Estimates for ideal, clean interfaces

ML-r2SCAN+rVV10 gives cubic ScPt3(110)/tetragonal CuGaSe2(110) (remark: this method failed a lab check: work of separation) a work of separation W_sep of 2.24 J/m^2.
ML-r2SCAN+rVV10 predicts that cubic PbF2(110)/tetragonal CuInSe2(110) has a work of separation W_sep of 0.62 J/m^2.
ML-r2SCAN+rVV10 gives orthorhombic FeAl3Si2(100)/tetragonal Nb5Te4(110) a work of separation W_sep of 0.92 J/m^2.
ML-r2SCAN+rVV10 gives hexagonal MoS2(0001)/NaCl-type KH(110) a work of separation W_sep of 0.31 J/m^2.
ML-r2SCAN+rVV10 gives tetragonal Ir3Si(110)/NaCl-type InTe(111) a work of separation W_sep of 2.51 J/m^2.
ML-r2SCAN+rVV10 gives P-3m1 TiS2(0001) on F-43m ZnTe(110) a work of separation W_sep of 0.23 J/m^2.
ML-r2SCAN+rVV10 predicts that orthorhombic MoGe2(001)/hexagonal K3Bi(0001) (remark: this method failed a lab check: work of separation) has a work of separation W_sep of 0.97 J/m^2.
ML-r2SCAN+rVV10 gives Pm-3m SrHg(100) on P63/mmc WS2(0001) (remark: this method failed a lab check: work of separation) a work of separation W_sep of 1.26 J/m^2.